Machine-learning estimates, not calculations

ML-predicted HSE gives a nearest-neighbor Mg$_{In}$–Y$_{In}$ pair in ZB indium monophosphide a complex binding energy (neutral defects, positive = bound) of 0 eV.

surrogate HSE predicts that a nearest-neighbor In$_{Zn}$–Cu$_{i}$ pair in wurtzite zinc monoxide has a complex binding energy ((In$_{Zn}$-Cu$_{i}$) (q = +3) formed from In$_{Zn}$ (q = +1) + Cu$_{i}$ (q = +2), positive = bound) of -1.1 eV.

estimated HSE gives a nearest-neighbor Ga$_{Zn}$–Re$_{Zn}$ pair in zinc blende ZnSe (F$\bar{4}$3m) a complex binding energy (neutral defects, positive = bound) of 0.59 eV.

estimated HSE predicts that a nearest-neighbor Au$_{C}$–H$_{Si}$ pair in 4H-carborundum has a complex binding energy ((Au$_{C}$-H$_{Si}$) (q = -3) formed from Au$_{C}$ (q = -1) + H$_{Si}$ (q = -2), positive = bound) of 1.89 eV.

ML-estimated HSE predicts that Na on Ga's site next to a vacancy of Ga in wurtzite GaN (P63mc) has a complex binding energy (neutral defects, positive = bound) of 2.47 eV.

estimated HSE gives Sc on Al's site next to interstitial Fe in wurtzite AlN (P63mc) a complex binding energy (Fermi level at the conduction band minimum, positive = bound) of 0.44 eV.

ML-predicted HSE gives a nearest-neighbor B$_{Hf}$–C$_{Hf}$ pair in m-hafnium dioxide a complex binding energy (neutral defects, positive = bound) of 1.34 eV.

surrogate HSE gives a nearest-neighbor I$_{N}$–Zr$_{Si}$ pair in beta-trisilicon tetranitride a complex binding energy ((I$_{N}$-Zr$_{Si}$) (q = +1) formed from I$_{N}$ (q = +1) + Zr$_{Si}$ (q = 0), positive = bound) of 1.37 eV.

ML-estimated HSE predicts that a nearest-neighbor Fe$_{Ga}$–Hf$_{Ga}$ pair in β-gallia (C2/m) has a complex binding energy ((Fe$_{Ga}$-Hf$_{Ga}$) (q = 0) formed from Fe$_{Ga}$ (q = -1) + Hf$_{Ga}$ (q = +1), positive = bound) of 0.61 eV.

ML-HSE gives a nearest-neighbor Ag$_{Si}$–S$_{Si}$ pair in elemental silicon-I a complex binding energy (Fermi level at the valence band maximum, positive = bound) of 1.26 eV.

ML-predicted HSE gives a nearest-neighbor Te$_{C}$–Vac$_{C}$ pair in carbon (C) (Fd$\bar{3}$m) a complex binding energy ((Te$_{C}$-Vac$_{C}$) (q = -1) formed from Te$_{C}$ (q = 0) + Vac$_{C}$ (q = -1), positive = bound) of 10.73 eV.

estimated HSE predicts that a nearest-neighbor C$_{O}$–F$_{O}$ pair in B1 magnesium monoxide has a complex binding energy (neutral defects, positive = bound) of 3.68 eV.